In place of calculations or measurements, all entries below give a machine-learned model's estimate of what the named method would yield. Some random noise has been added.

If you need the defect-defect binding energy for a single Fe atom replacing Zr adjacent to the V_Zr defect in zircon, ZrSiO4 (remark: all defects neutral), surrogate HSE06 gives 1.31 eV.
Going by surrogate HSE06, the binding energy for the Te_As substitutional defect and a single O interstitial side by side in zinc-blende GaAs (remark: all defects neutral) should be 0.62 eV.
With the surrogate HSE06 functional, the binding energy (separated minus paired, all defects neutral) for AlN containing Ru substituting for Al and Te at a site normally held by N as nearest neighbours works out to 2.3 eV.
We consider a defect pair in ZnTe (F-43m) with a vacancy left by a missing Te atom next to one Cr atom in an interstitial position (remark: all defects neutral), for which the surrogate HSE06 defect-defect binding energy is 1.5 eV.
Checked the surrogate HSE06 neutral binding energy (referenced to the two isolated neutral defects, positive if pairing is favoured) for interstitial Mo and an extra Pd atom between lattice sites on neighbouring sites in θ-Al2O3 and got about 1.71 eV.
For the neutral complex binding energy for a vacancy on the Se sublattice in ZnSe after capturing a single Co interstitial, the surrogate HSE06 value is about 2.23 eV.
Next is the nearest-neighbour pair of a single Al interstitial and substitutional C on the F site in fluorite CaF2, where surrogate HSE06 puts the binding energy (separated minus paired, all defects neutral) at about 4.1 eV.
Result for Bi substituting for Ga directly beside an interstitial Au atom in GaP (F-43m), surrogate HSE06 level, pair dissociation energy (energy needed to split the neutral pair into isolated neutral defects): 2.10 eV.
For reference, the surrogate HSE06 pair stabilization energy (energy saved by combining two neutral defects into a neutral complex) for a single N atom replacing S immediately neighbouring one P atom in place of a host W atom in bulk 2H-WS2 is 0.75 eV.
Modelling a complex of Mg occupying one Zr site and a single Co atom replacing Zr at nearest-neighbour separation in Hf0.5Zr0.5O2 in hafnia's polar orthorhombic form, with Hf and Zr in alternate (001) planes with surrogate HSE06, one finds that the binding energy (cost of moving the two defects far apart, all species neutral) is about 0.5 eV.
The pair binding energy for substitutional C on the N site adjacent to Nb occupying one B site in cubic BN (remark: all defects neutral), according to surrogate HSE06, is 4.9 eV.
Question: For a single Zr interstitial immediately neighbouring interstitial Co in quartz-type GeO2, what is the neutral complex binding energy in surrogate HSE06? Answer: 0.4 eV.
Surrogate HSE06 | the 1NN complex of the Se_O substitutional defect with Ca on the La sublattice in hexagonal La2O3 | binding energy (energy released when two neutral defects form a neutral pair) | 0.3 eV
The binding energy (energy released when two neutral defects form a neutral pair) for Na on the B sublattice as a nearest neighbour of one Zn atom in an interstitial position in BAs, according to surrogate HSE06, is about 4.32 eV.
In this work, the neutral complex binding energy for the 1NN complex of the Re-on-W substitution with the Si_S substitutional defect in bulk 2H-WS2 at the surrogate HSE06 level is 0.9 eV.
In this work, the pair binding energy for the nearest-neighbour configuration of the C-on-P substitution and a single C interstitial in InP (remark: all defects neutral) at the surrogate HSE06 level is 3.0 eV.
For the binding energy (energy released when two neutral defects form a neutral pair) of the Pd_La substitutional defect adjacent to one O atom in an interstitial position in hexagonal La2O3, surrogate HSE06 yields about 0.1 eV.
